CdHf6Ca2Ba9Se24 (space group No. 2) was studied in ML-r2SCAN+rVV10, where its predicted band gap equals 1.2 eV.